Estimates, from a fitted model

Table. ML-estimated C_13 [GPa].
Ti0.85Ge0.15Se2: 17.3
MnGaAgTe2Se: 33.8
Fe7Co2: 143
CrIn6O12: 116
CsSi2: 11.0
RhTaS4: 25.9
SnSb3.92Pr0.08Te7: 24.2
PrTaGa2O7: 108
CrAlO3: 150
AsRu3: 197
TlAgSeO4: 30.9
Mo5Ru3: 178
BaGeMo3O12: 29.5
SrBrCl: 23.3
AlCMoO6: 38.0
YSi2Ni2C: 101